IrPd$_{2}$Pt$_{9}$ (P4/mmm) / ML-PBEsol + SOC / intrinsic resistivity at 300 K: 22.5 micro-ohm cm
amorphous Zn66La17In17 oxide / ML-r2SCAN (remark: a learned potential made the glass) / static relative permittivity: 15.8
CsKNpO$_{4}$ (I4mm) / ML-r2SCAN / static relative permittivity: 12.2
LiCdBO3 (P-1), C on O's site / ML-DD-RSH-CAM (remark: further charges may be stable) / acceptor ionization energy (0/-): 4.62 eV
Y3Al9In3Te2 (P-62m) / ML-r2SCAN / enthalpy of formation: -0.36 eV/atom
Na$_{2}$TiO$_{3}$ (Cmc2$_{1}$), substitutional gallium impurity at the titanium site (Ga$_{Ti}$), optimal growth conditions for forming the defect / ML-r2SCAN with HSE06 band edges (remark: further charges may be stable) / defect formation energy E^f for a mid-gap Fermi level: 0.39 eV
Tl solute in Ag at 600 K / ML-r2SCAN / intergranular segregation free energy: -0.24 eV
In$_{3}$GaO$_{6}$ (R-3), substitutional silicon impurity at the gallium site (Si$_{Ga}$) / ML-HSE06 (remark: further charges may be stable) / (+/0) defect level above the top of the valence band: 2.97 eV